Properties predicted by machine learning for possibly hypothetical materials

monoclinic Ca<sub>6</sub>SeTe<sub>5</sub> [C2/m], Li substituting for Ca by ML-r2SCAN with HSE06 band edges (remark: further charges may be stable) -> ε(0/-) − E<sub>v</sub> 0.13 eV